Estimates, from a fitted model

# ML-estimated index of refraction; ML-estimated bulk modulus [GPa]; ML-estimated forbidden gap [electron-volts]; ML-estimated melting temperature T_m [K]
Zn₀.₀₃₅Zr₀.₀₃₅Al₀.₉₃Se₀.₀₂N₀.₉₈, 2.17 190 5.24 2385
TaBrF₈, 1.49 12 4.28 391
BaTi(GeO₃)₃, 1.83 100 3.93 1618
RbNiI3, 2.11 16 1.48 875
Bi₂Ga₄S₉, 2.77 33 1.82 1146
CsZrVO₅, 1.92 60 2.91 1659
NaBi(GeO₃)₂, 1.92 65 3.47 1200
RbYF₄, 1.43 48 10.51 1242